Estimates, from a fitted model

Columns: ML-estimated band gap [electron volts]; ML-estimated Young's modulus [GPa]
Zn₂SiSe₄ 2.96, 65
cadmium gallium oxide Cd₀.₈₂Ga₀.₁₈O 2.50, 140
LaHSeO₅ 5.13, 80
Rb₂Li₃Tm₁₀Nb₃O₂₅ 4.11, 160
SnZr0.3Ti0.7Se3 0.68, 46
hafnium zirconium oxide Hf₄.₉₅Zr₀.₀₅O₉ 5.45, 270
CsHgSbO3 2.91, 34
intermetallic Na₄Al₄Sn₁₉ 0.44, 42
sodium terbium nitride Na₂TbN₃ 1.43, 110
SrTaCuS3 0.82, 90
Ba₂B₃Fe₃H₄O₁₃ 2.35, 90
Sc6Te10Pb 0.49, 64
Cu₀.₈₉Ge₂.₆As₀.₁₂₅P₂.₃₇₅ 1.03, 100
TiPN₃ 2.07, 280
strontium gallium yttrium telluride Sr₂GaYTe₅ 1.16, 44
sodium bismuth oxide NaBi₃O₅ 2.74, 57
V2Ni3Se8 0.31, 59
B₄GeO₈ (space group C2/c) 6.23, 160
potassium lanthanum cerium telluride KLaCe₂Te₆ 0.87, 42
Cu₂GeMoO₇ 2.75, 90
BaCaF4 (space group Cmc21) 10.44, 75
MgAsO₃ 5.12, 120
ZrPd3Cl10 2.14, 23
RbSi₀.₂₃BiS₀.₇₇O 1.67, 38
BaFBi₀.₇₅As₀.₂₅Se₂ (space group P4/nmm) 0.96, 49
barium molybdenum oxide Ba₂MoO₅ 3.48, 90
Rb₂Mn₂Ge₈O₁₉ (space group P2₁/m) 3.49, 80
Cd₀.₇₅Cu₀.₂₅CrFeO₄ 1.74, 160
YAuSe3 1.22, 47
Cu(BrO₃)₂ 2.82, 39
PbSe0.96S0.04 0.23, 67
BaF₄Mg₀.₂Zn₀.₈ (space group Cmc2₁) 7.62, 72